ML-r2SCAN gives MgMnGeAuSe6 (P2_1/m) a bulk modulus of 30.5 GPa.
ML-HSE06 predicts that NH4H2GaO3 (P2_1/c) has a predicted band gap of 5.84 eV.
ML-r2SCAN predicts that a Sr5BaS6(131) slab (C2/m) has an ionization energy of 4.66 eV.
ML-r2SCAN predicts that InScMgTe3 (Cmcm) has an electronic permittivity by r2SCAN of 10.1.
ML-r2SCAN with hybrid band edges gives the amorphous La0.9Er0.1O1.5/GaN interface (remark: a learned potential made the glass; this method failed a lab check; 4f levels left out) an electron barrier of 1.65 eV.
ML-r2SCAN+rVV10 with HSE06 band edges gives I41/a CaWO4(101) on R-3m RbDyS2(10-14) (remark: 4f levels left out) a valence offset (film less substrate) of -2.53 eV.
ML-r2SCAN+rVV10 predicts that RbSiSO3F3 (2L) (remark: this method failed a lab check) has a work of separation of 0.213 J/m².
ML-r2SCAN gives the V_Sr^{0} defect in Sr2Si5N8 (Cmce) (Sr-rich) a formation energy of 6.68 eV.
ML-r2SCAN+rVV10 gives Fm-3m Au(111) on P-3m1 BaMg2Sb2(0001) (remark: this method failed a lab check) a work of separation of 1.41 J/m².
ML-r2SCAN+rVV10 predicts that a KYBaTe3(011) slab (Cmcm) (from the bulk band edges) has an ionization energy of 4.93 eV.
ML-r2SCAN+U and HSE06 gives FeLaCaSbO6 (C2) an electronic permittivity of 4.02.
ML-r2SCAN+rVV10 with HSE06 band edges gives Sc on Mg's site in Mg3CdTe4 (P-43m) (remark: further charges may be stable) a transition level above valence band (0/-1) of 2.78 eV.